1. OsS₂ in Pnnm: ML-r2SCAN meta-GGA static dielectric constant 18.1
2. Sm₄Hf₄InAsO₁₈ in P2/c: ML-r2SCANh static dielectric constant 20.4